The ML-estimated elastic constant C33 of Ru2PbO6 (room temperature) is 57 gigapascals.